Approximate values from a learned model for real and hypothetical materials.

ML-r²SCAN run on Ce₁₀Ga₄Ge₃Bi₃Sb₄ (space group #166) finished: formation energy with SOC = -0.94 eV per atom